Values estimated by a neural network for real and hypothetical materials.

We ran ML-r²SCAN+rVV10 on monolayer InSe on RuAl(110) and found that its unrelaxed separation energy per unit area is 2.50 J/m². We ran an ML model of a learned potential on non-crystalline La0.36Si0.28Sc0.26Ta0.1O1.74 and found that its mass density (ρ) is 5.01 g/cm³.